Learned estimates of DFT results for possibly hypothetical materials (not calculations):

| Formula | Theory | Remark | Formation energy [eV/atom] |
|---|---|---|---|
| a-Te-As-Na-Si (15 at.% As, 12 at.% Na and 7 at.% Si, balance Te) | ML-r2SCAN+rVV10 | a learned potential made the glass | -0.03 |
| a-SiHfON (32.1 at.% Si, 5.2 at.% Hf, 38.9 at.% O and 23.8 at.% N) | ML-r2SCAN+rVV10 | a learned potential made the glass | -2.24 |
| a-SiC2.125 (mass density 2.474 g cm⁻³) | ML-r2SCAN+rVV10 | a learned potential made the glass | 0.50 |
| amorphous scandium magnesium titanium lanthanum oxide (Mg/(Sc+Mg+Ti+La) = 0.3, Ti/(Sc+Mg+Ti+La) = 0.21, La/(Sc+Mg+Ti+La) = 0.16) | ML-r2SCAN+rVV10 | a learned potential made the glass | -3.46 |
| amorphous Mo49Zr35Hf16 oxide | ML-r2SCAN+rVV10 | a learned potential made the glass | -2.94 |
| amorphous Ta67Co15B18 | ML-DFT (r2SCAN) | a learned potential made the glass | -0.08 |
| a-As-Te (29 at.% Te, balance As) | ML-r2SCAN+rVV10 | a learned potential made the glass | 0.13 |
| amorphous Si57Al26Mo17 oxynitride with 14% N | ML-r2SCAN+rVV10 | a learned potential made the glass | -2.63 |
| amorphous tantalum niobium bismuth oxide (Nb/(Ta+Nb+Bi) = 0.23, Bi/(Ta+Nb+Bi) = 0.23) | ML-r2SCAN+rVV10 | a learned potential made the glass | -2.71 |
| amorphous magnesium lanthanum oxide (Mg0.86La0.14O1.07) | ML-r2SCAN+rVV10 | a learned potential made the glass | -2.96 |
| a-MgGaON (39.6 at.% Mg, 10.5 at.% Ga, 38.9 at.% O and 11 at.% N) | ML-r2SCAN+rVV10 | a learned potential made the glass | -2.18 |
| amorphous Al40Ge38W22 oxide | ML-r2SCAN+rVV10 | a learned potential made the glass | -2.34 |
| a-La-Al-O (cation ratio La:Al = 52:48) | ML-r2SCAN+rVV10 | a learned potential made the glass | -3.51 |
| a-Si0.541C0.216N0.243:H (63 at.% H, mass density 1.844 g cm⁻³) | ML-r2SCAN+rVV10 | a learned potential made the glass | -0.22 |
| amorphous Sn70Zn26Hf4 oxide | ML-r2SCAN+rVV10 | a learned potential made the glass | -1.80 |
| amorphous Ge9As7Te84 | ML-r2SCAN+rVV10 | a learned potential made the glass | 0.11 |
| amorphous zinc silicon tungsten oxide (Si/(Zn+Si+W) = 0.25, W/(Zn+Si+W) = 0.23) | ML-r2SCAN+rVV10 | a learned potential made the glass | -2.19 |
| amorphous boron (mass density 3.324 g cm⁻³) | ML-r2SCAN+rVV10 | a learned potential made the glass | 0.29 |
| amorphous bismuth niobium lanthanum lead oxide (Nb/(Bi+Nb+La+Pb) = 0.31, La/(Bi+Nb+La+Pb) = 0.11, Pb/(Bi+Nb+La+Pb) = 0.05) | ML-r2SCAN+rVV10 | a learned potential made the glass | -2.19 |
| a-Te-Sb-Se (22 at.% Sb and 22 at.% Se, balance Te) | ML-r2SCAN+rVV10 | a learned potential made the glass | 0.00 |
| amorphous La37Al27Sc22W14 oxide | ML-r2SCAN+rVV10 | a learned potential made the glass | -3.40 |
| amorphous Al-Ir-Pt alloy (41 at.% Ir and 4 at.% Pt, balance Al) | ML-DFT (r2SCAN) | a learned potential made the glass | -0.68 |
| amorphous Zn45Zr27In21Ga7 oxide | ML-r2SCAN+rVV10 | a learned potential made the glass | -2.32 |
| amorphous Y54Zr37Hf9 oxide | ML-r2SCAN+rVV10 | a learned potential made the glass | -3.77 |
| amorphous Zn72Mg28 oxide | ML-r2SCAN+rVV10 | a learned potential made the glass | -1.87 |
| a-C-Ti (42 at.% Ti, balance C, mass density 1.831 g cm⁻³) | ML-r2SCAN+rVV10 | a learned potential made the glass | -0.26 |
| amorphous Ba54Si46 oxide | ML-r2SCAN+rVV10 | a learned potential made the glass | -3.19 |
| amorphous boron tungsten niobium oxide (W/(B+W+Nb) = 0.38, Nb/(B+W+Nb) = 0.22) | ML-r2SCAN+rVV10 | a learned potential made the glass | -2.40 |
| amorphous P13Se66S21 | ML-r2SCAN+rVV10 | a learned potential made the glass | 0.06 |
| a-Ni-B-Fe (41 at.% B and 13 at.% Fe, balance Ni) | ML-DFT (r2SCAN) | a learned potential made the glass | -0.11 |
| a-LaZrBON (32.8 at.% La, 8.5 at.% Zr, 3.6 at.% B, 22 at.% O and 33.1 at.% N) | ML-r2SCAN+rVV10 | a learned potential made the glass | -2.33 |
| amorphous hafnium yttrium oxide (Y/(Hf+Y) = 0.32) | ML-r2SCAN+rVV10 | a learned potential made the glass | -3.77 |